# Approximate values from a learned model for materials that may not exist

Within ML-r2SCAN+rVV10, orthorhombic Ba$_4$Nb$_5$O$_{15}$ [Amm2] is found to have a shear modulus of 97 GPa.